Estimated by a model fitted to DFT

Within ML-predicted r2SCAN+rVV10, MgAg(110) on top of NiSi₂(111) is found to have a work of separation of 2.03 J/m². Within ML-predicted r2SCAN+rVV10, NiB(010) on top of InBi(001) is found to have a work of separation of 1 J/m². the Nb(110)/KBr(110) interface was studied in ML-predicted r2SCAN+rVV10 (remark: this method failed a lab check: a work of adhesion's change between two substrates), where its work of separation equals 0.52 J/m². ZnRh₂O₄(110) on top of cubic CdS(110) was studied in ML-predicted r2SCAN+rVV10, where its work of separation equals 1.88 J/m².